Estimated by a model fitted to DFT

[estimated r²SCAN+rVV10] LuMg(110) on top of WC(101̄0): separation work = 4.05 J m-2
[estimated r²SCAN+rVV10] BeSe(100) on top of monoclinic HfZrO₄(001) [ferroelectric hafnia (100)]: separation work = 2.18 J m-2
[estimated r²SCAN+rVV10] AlB2-type YSi₂(101̄0) on top of PdHg(110): separation work = 1.91 J m-2
[estimated r²SCAN+rVV10] In(110) on top of monoclinic HfZrO₄(001) [ferroelectric hafnia (100)] (remark: this method failed a lab check: work of separation): separation work = 0.54 J m-2
[estimated r²SCAN+rVV10] Hf₂S(0001) on top of CuInSe₂(101) (remark: this method failed a lab check: work of separation): separation work = 2.98 J m-2
[estimated r²SCAN+rVV10] P4/nmm ThOTe(001) on P63/mmc YCuO2(11-20): separation work = 0.42 J m-2
[estimated r²SCAN+rVV10] Cr(110) on top of Fe₃Al₂Si₄(021): separation work = 4.1 J m-2
[estimated r²SCAN+rVV10] WC(101̄1) on top of Fe₄N(100): separation work = 5.36 J m-2
[estimated r²SCAN+rVV10] Fm-3m InTe(100) on Pm-3m PaIr3(110): separation work = 2.56 J m-2
[estimated r²SCAN+rVV10] Hf₅Te₄(110) on top of As(0001): separation work = 0.66 J m-2
[estimated r²SCAN+rVV10] Hf(0001)/C40-structured TaSi₂(112̄1) interface (remark: this method has passed no lab check, and failed one on pairs that react): ideal work of separation (W_sep) = 4.46 J m-2
[estimated r²SCAN+rVV10] ZrMo₂(100) on top of Cu₃VSe₄(100) (remark: this method failed a lab check: work of separation): separation work = 2.88 J m-2